However they are worded, all statements below give machine-learned estimates of the named method's results, not calculations or measurements. Some random noise has been added.

[ML-r2SCAN] The segregation energy per dopant atom for the Ge-on-Si substitution placed at the Hf3Ge2-on-Si(001) interface (remark: an idealized interface) is 0.2 eV.
Method: ML-HSE06; property: binding energy (energy released when two neutral defects form a neutral pair); structure: β-Ga2O3 with Te on the O sublattice sitting right next to a single Nb atom replacing Ga; value: -1.1 eV.
Here the work of separation for an interface holding 13.0 atoms of S per square nanometre between Ag(111) and molybdenum disilicide-type MoSi2(001) (remark: this method has passed no lab check, and failed one on pairs that react) is given by ML-r2SCAN+rVV10 as 1.06 J/m2.
Note that the ML-HSE06 defect-defect binding energy for one S atom in an interstitial position immediately neighbouring one Pt atom in an interstitial position in α-Al2O3 (remark: all defects neutral) is about 4.89 eV.
Estimated impurity-modified work of separation for Ni(111) in contact with scheelite-type SrMoO4(001) across an interface containing H at a dose of 9.5e14 cm^-2 (remark: not checked against measurements) (ML-r2SCAN): about 0.0 J/m².
ML-r2SCAN work of separation (relaxed, with the impurity staying on whichever surface gives the lower energy) for the interface between Sr(111) and Ta2C(01-11) (anti-CdI2 structure) containing an amount of Cr equivalent to 1.33 ML (remark: not checked against measurements): 2.0 J/m².
If you need the relaxed film-substrate work of separation for an interface holding 6.1 atoms of Mn per square nanometre between Cd(0001) and MnP-type NiGe(111) (remark: this method has passed no lab check, and failed one on pairs that react), ML-r2SCAN+rVV10 gives 1.8 J/m².
When a single O vacancy adjacent to the Br-on-O substitution in zircon, ZrSiO4 (remark: all defects neutral) is treated with ML-HSE06, the pair binding energy is 1.40 eV.
The ML-HSE06 binding energy (drop in energy from two distant neutral defects to one neutral pair) for a pair of adjacent defects in silicon comprising Mo on a host lattice site and P substituting for Si is 1.9 eV.
If ML-HSE06 is used for a defect pair in monolayer MoSe2 with Hf at a site normally held by Mo next to Sb on the Se sublattice, the resulting neutral-state binding energy is 1.1 eV.
